# Learned estimates of DFT results for known or invented materials (not first-principles results)

crystal & functional & remark & result \\
\hline
amorphous Si$_{0.6}$Lu$_{0.4}$O$_{1.8}$/GaN insulator-semiconductor interface & ML-r2SCAN with hybrid band edges & a learned potential made the glass; this method failed a lab check & conduction band offset E$_{c}$(Si$_{0.6}$Lu$_{0.4}$O$_{1.8}$) − E$_{c}$(GaN) 3.0 eV \\
amorphous BiNbO$_{4}$/1L-WS$_{2}$ insulator-semiconductor interface & ML-r2SCAN with hybrid band edges & a learned potential made the glass; this method failed a lab check & conduction band offset E$_{c}$(BiNbO$_{4}$) − E$_{c}$(WS$_{2}$) 0.4 eV \\
amorphous Si$_{0.8}$Mg$_{0.2}$O$_{1.8}$/1L-MoTe$_{2}$ insulator-semiconductor interface & ML-r2SCAN with hybrid band edges & a learned potential made the glass; this method failed a lab check & conduction band offset E$_{c}$(Si$_{0.8}$Mg$_{0.2}$O$_{1.8}$) − E$_{c}$(MoTe$_{2}$) 2.2 eV \\
amorphous Nb$_{0.9}$Zr$_{0.1}$O$_{2.45}$/GaN insulator-semiconductor interface & ML-r2SCAN with hybrid band edges & a learned potential made the glass; this method failed a lab check & conduction band offset E$_{c}$(Nb$_{0.9}$Zr$_{0.1}$O$_{2.45}$) − E$_{c}$(GaN) 0.8 eV \\
amorphous La$_{2}$Sn$_{2}$O$_{7}$/1L-MoS$_{2}$ insulator-semiconductor interface & ML-r2SCAN with hybrid band edges & a learned potential made the glass; this method failed a lab check & conduction band offset E$_{c}$(La$_{2}$Sn$_{2}$O$_{7}$) − E$_{c}$(MoS$_{2}$) 1.5 eV \\
amorphous Lu$_{0.9}$Y$_{0.1}$O$_{1.5}$/GaN insulator-semiconductor interface & ML-r2SCAN with hybrid band edges & a learned potential made the glass; this method failed a lab check & conduction band offset E$_{c}$(Lu$_{0.9}$Y$_{0.1}$O$_{1.5}$) − E$_{c}$(GaN) 1.3 eV \\
amorphous Sc$_{2}$Ti$_{2}$O$_{7}$/GaN insulator-semiconductor interface & ML-r2SCAN with hybrid band edges & a learned potential made the glass; this method failed a lab check & conduction band offset E$_{c}$(Sc$_{2}$Ti$_{2}$O$_{7}$) − E$_{c}$(GaN) 1.0 eV \\
amorphous Ga$_{0.6}$Zr$_{0.4}$O$_{1.24}$N$_{0.31}$/SiGe insulator-semiconductor interface & ML-r2SCAN with hybrid band edges & a learned potential made the glass; this method failed a lab check & conduction band offset E$_{c}$(Ga$_{0.6}$Zr$_{0.4}$O$_{1.24}$N$_{0.31}$) − E$_{c}$(SiGe) 0.8 eV \\
amorphous Hf$_{0.9}$Nd$_{0.1}$O$_{1.95}$/GaN insulator-semiconductor interface & ML-r2SCAN with hybrid band edges & a learned potential made the glass; this method failed a lab check; 4f levels left out & conduction band offset E$_{c}$(Hf$_{0.9}$Nd$_{0.1}$O$_{1.95}$) − E$_{c}$(GaN) 1.9 eV \\
amorphous Dy2O3 on Ga2AsP & ML-r2SCAN with hybrid band edges & a learned potential made the glass; this method failed a lab check; 4f levels left out & conduction band offset E$_{c}$(Dy$_{2}$O$_{3}$) − E$_{c}$(Ga$_{2}$AsP) 1.2 eV \\
amorphous SrTiO$_{3}$/4H-SiC insulator-semiconductor interface & ML-r2SCAN with hybrid band edges & a learned potential made the glass; this method failed a lab check & conduction band offset E$_{c}$(SrTiO$_{3}$) − E$_{c}$(4H-SiC) 0.0 eV \\
amorphous Sc$_{0.7}$Tb$_{0.3}$O$_{1.5}$/Si insulator-semiconductor interface & ML-r2SCAN with hybrid band edges & a learned potential made the glass; this method failed a lab check; 4f levels left out & conduction band offset E$_{c}$(Sc$_{0.7}$Tb$_{0.3}$O$_{1.5}$) − E$_{c}$(Si) 1.6 eV \\